Values estimated by a neural network for real and hypothetical materials:

LaCaAg6 [Pmm2, orthorhombic] by ML-r2SCAN meta-GGA → elastic stiffness constant C11 97 GPa